Estimates from a network trained on simulations for materials that may not exist

Calculations on a Co3Sc gate on ZrO2 with ML-r²SCAN (remark: a learned potential made the glass) yield a unrelaxed work of separation of 3.5 J/m².
With ML-r²SCAN, we obtain for a crystalline Pt3Hf gate on HfSiO4, interfacial oxygen 4.5 nm⁻² (remark: a learned potential made the glass) a unrelaxed work of separation of 2.5 J/m².
With ML-r²SCAN, we obtain for Re on amorphous HfO2 with 7 O/nm² between them (remark: a learned potential made the glass) a unrelaxed work of separation of 2.4 J/m².
Calculations on a crystalline Ir gate on HfSiO4 with ML-r²SCAN (remark: a learned potential made the glass) yield a unrelaxed work of separation of 0.7 J/m².
Calculations on a Pt3Re gate on ZrO2 with ML-r²SCAN (remark: a learned potential made the glass) yield a unrelaxed work of separation of 1.7 J/m².
Calculations on crystalline Mo3TaN4 on amorphous HfSiO4 with 4.5 O/nm² between them with ML-r²SCAN (remark: a learned potential made the glass) yield a unrelaxed work of separation of 2.5 J/m².
With ML-r²SCAN, we obtain for Tc3Ti on amorphous HfSiO4 (remark: a learned potential made the glass) a unrelaxed work of separation of 2.0 J/m².
Calculations on a Tc3Ta gate on Al2O3 with ML-r²SCAN (remark: a learned potential made the glass) yield a unrelaxed work of separation of 2.4 J/m².
With ML-r²SCAN, we obtain for ZrTa on amorphous ZrO2 (remark: a learned potential made the glass) a unrelaxed work of separation of 4.0 J/m².
With ML-r²SCAN, we obtain for Tc3Ru on amorphous ZrO2 with 7 O/nm² between them (remark: a learned potential made the glass) a unrelaxed work of separation of 2.6 J/m².
Calculations on a Zr3Hf gate on ZrO2 with ML-r²SCAN (remark: a learned potential made the glass) yield a unrelaxed work of separation of 4.2 J/m².
With ML-r²SCAN, we obtain for a crystalline Mo3YN4 gate on HfO2, interfacial oxygen 2 nm⁻² (remark: a learned potential made the glass) a unrelaxed work of separation of 3.5 J/m².